{"compound": "Rb₃MgTe₂S₃", "space_group": "P6̄2m, hexagonal", "method": "ML-HSE", "estimated energy band gap [eV]": 0.1}
{"compound": "non-crystalline Sc₀.₅₅Hf₀.₄₅Ox", "method": "ML-r²SCAN", "remark": "a learned potential made the glass", "ε(0)": 20}